Tm2TeWO7 in P-4m2
functional: ML-r2SCAN+U and HSE06
sub-bandgap reflectance: 0.129

CdSr5O6 in C2/m
functional: ML-hybrid DFT (HSE06)
sub-bandgap reflectance: 0.095

Mg4Si6N12S in I-43m
functional: ML-DFT (r2SCAN)
sub-bandgap reflectance: 0.102

CsSbLa2O6 in Pmn21
functional: ML-DFT (r2SCAN)
sub-bandgap reflectance: 0.103

SmBi2ScO6 in R3
functional: ML-DFT (r2SCAN)
sub-bandgap reflectance: 0.150

NaLiTl2Br8 in I-42d
functional: ML-r2SCAN and r2SCAN+rVV10
sub-bandgap reflectance: 0.105

La6ZnSn2S14 in P3
functional: ML-hybrid DFT (HSE06)
sub-bandgap reflectance: 0.187

CsRbMg8P6 in R-3m
functional: ML-hybrid DFT (HSE06)
sub-bandgap reflectance: 0.179

Cd2TeS in I-42d
functional: ML-hybrid DFT (HSE06)
sub-bandgap reflectance: 0.184

K3Cu3N2 in R-3m
functional: ML-hybrid DFT (HSE06)
sub-bandgap reflectance: 0.137

cubic perovskite thallium cadmium fluoride
functional: ML-hybrid DFT (HSE06)
sub-bandgap reflectance: 0.070

C5H6MnN2O6 in P21/c
functional: ML-DFT (r2SCAN)
sub-bandgap reflectance: 0.0643

ZnBeS2 in P41212
functional: ML-hybrid DFT (HSE06)
sub-bandgap reflectance: 0.147

BBi2O4F in P4/mmm
functional: ML-DFT (r2SCAN)
sub-bandgap reflectance: 0.134

LaPr3Sc4O12 in Pm
functional: ML-DFT (r2SCAN)
sub-bandgap reflectance: 0.132

Mg4Ta2O9 in P-3c1
functional: ML-r2SCAN+U and HSE06
sub-bandgap reflectance: 0.092

ZnAl4Sb4Se in R3m
functional: ML-hybrid DFT (HSE06)
sub-bandgap reflectance: 0.254

BeGa2GeN4 in I-42m
functional: ML-hybrid DFT (HSE06)
sub-bandgap reflectance: 0.148

Ca12InB3As12 in C2/c
functional: ML-DFT (r2SCAN)
sub-bandgap reflectance: 0.238

BaLa2BeS5 in I4/mcm
functional: ML-hybrid DFT (HSE06)
sub-bandgap reflectance: 0.176

Ca2HfSnO6 in R3
functional: ML-DFT (r2SCAN)
sub-bandgap reflectance: 0.106

SeF2 in C2
functional: ML-DFT (r2SCAN)
sub-bandgap reflectance: 0.073

BaZrTe3 in Pnma
functional: ML-r2SCAN and r2SCAN+rVV10
sub-bandgap reflectance: 0.324

CuCoS2 in R-3m
functional: ML-DFT (r2SCAN)
sub-bandgap reflectance: 0.301

Ba2TaCrO6 in I4/m
functional: ML-hybrid DFT (HSE06)
sub-bandgap reflectance: 0.134

LiCrP2Se6 in C2
functional: ML-hybrid DFT (HSE06)
sub-bandgap reflectance: 0.205

KLaO2 in R-3m
functional: ML-hybrid DFT (HSE06)
sub-bandgap reflectance: 0.085

Ca2OS in I-42d
functional: ML-hybrid DFT (HSE06)
sub-bandgap reflectance: 0.097

Ra3Cr2MoO9 in P63/mmc
functional: ML-r2SCAN+U and HSE06
sub-bandgap reflectance: 0.151

KLu2NbO6 in C2/m
functional: ML-hybrid DFT (HSE06)
sub-bandgap reflectance: 0.093

CaMnTeO6 in C2/c
functional: ML-hybrid DFT (HSE06)
sub-bandgap reflectance: 0.109

Rb14Na3Be8F33 in P-1
functional: ML-hybrid DFT (HSE06)
sub-bandgap reflectance: 0.0269